Predictions of a model fitted to DFT for real and hypothetical materials (not simulated directly)

Formula & Space group & Functional & ε(0) \\
\hline
Cs2Mg2Se3O12 & P2_13 & ML-DFT-HSE06 & 6.8 \\
SrCs2GeO4 & P-1 & ML-DFT-r2SCAN & 10.3 \\
Al2SrC2 & Pnma & ML-DFT-r2SCAN & 19.7 \\
AcF3 & P2_1/m & ML-r2SCAN and r2SCAN+rVV10 & 10.4 \\
CdCa3O4 & Pmn2_1 & ML-DFT-r2SCAN & 8.3 \\
CeLiRbO3 & Cmcm & ML-r2SCAN and HSE06 & 14.0 \\
Hg3Te2Cl2 & I2_13 & ML-r2SCAN and r2SCAN+rVV10 & 19.7 \\
NiAs2F12 & P2/m & ML-r2SCAN+U+rVV10 and HSE06 & 4.01 \\
UNd6O12 & R-3 & ML-DFT-r2SCAN & 16.6 \\
MoNb2ErNd2S12 & P1 & ML-r2SCAN, with HSE06's ε∞ & 18.1 \\
NiAlNp2AsO10 & P2_1/m & ML-DFT-r2SCAN & 16.0 \\
Sr2HfTiN4 & P4mm & ML-DFT-r2SCAN & 26.8 \\